{"compound": "interface between ZrNi₃ and GaN(0001)", "method": "ML-r2SCAN with HSE06 band edges", "remark": "this method failed a lab check", "barrier height ΦBn [eV]": 1.19}